Calculated results with some random noise added

zircon-type hafnium(IV) silicate, B-on-Si substitution complexed with an Y-on-Hf substitution by approximate hybrid DFT (HSE06) => binding energy (positive if they attract) (B_Si(-1) + Y_Hf(-1) → B_Si–Y_Hf(-2)) -0.93 eV
4H-SiC (P63mc), F on C's site next to interstitial F by approximate hybrid DFT (HSE06) => binding energy (positive if they attract) (F_C(+2) + F_i(-1) → F_C–F_i(+1)) 4.57 eV
2H-tungsten(IV) sulfide, Ta-on-W substitution complexed with a missing W atom by approximate hybrid DFT (HSE06) (remark: Ta_W–v_W(-3) may not be converged; v_W(-3) may not be converged) => binding energy (positive if they attract) (Fermi level at the conduction band's bottom) -0.45 eV
w-aluminium nitride, Li-on-Al substitution complexed with a Sc-on-Al substitution by approximate hybrid DFT (HSE06) => binding energy (positive if they attract) (Li_Al(0) + Sc_Al(0) → Li_Al–Sc_Al(0)) -0.2 eV
h-boron nitride, Mg-on-B substitution complexed with a missing N atom by approximate hybrid DFT (HSE06) => binding energy (positive if they attract) (Mg_B(-1) + v_N(-1) → Mg_B–v_N(-2)) 2.29 eV
diamond cubic elemental silicon, substitutional As dopant complexed with the C interstitial by approximate hybrid DFT (HSE06) => binding energy (positive if they attract) (As_Si(+1) + C_i(-1) + e⁻ → As_Si–C_i(-1)) 0.79 eV
diamond-cubic Ge (Fd-3m), C on Ge's site next to Sn on Ge's site by approximate hybrid DFT (HSE06) => binding energy (positive if they attract) (between neutral defects) 0.35 eV
corundum (aluminum(III) oxide), Mg-on-Al substitution complexed with a Mg-on-Al substitution by approximate hybrid DFT (HSE06) => binding energy (positive if they attract) (Mg_Al(-1) + Mg_Al(-1) → Mg_Al–Mg_Al(-2)) 0.22 eV
HfO2 (Pca21), N on O's site next to Sc on Hf's site by approximate hybrid DFT (HSE06) => binding energy (positive if they attract) (N_O(+3) + Sc_Hf(-1) → N_O–Sc_Hf(+2)) 1.17 eV
rutile germanium(IV) oxide (P4_2/mnm, no. 136), N-on-O substitution complexed with a N-on-O substitution by approximate hybrid DFT (HSE06) => binding energy (positive if they attract) (N_O(-1) + N_O(-1) → N_O–N_O(-2)) -0.21 eV
Si2N2O (Cmc21), C on N's site next to P on Si's site by approximate hybrid DFT (HSE06) => binding energy (positive if they attract) (between neutral defects) 4.51 eV
MgO (Fm-3m), B on Mg's site next to B on Mg's site by approximate hybrid DFT (HSE06) => binding energy (positive if they attract) (between neutral defects) 4.7 eV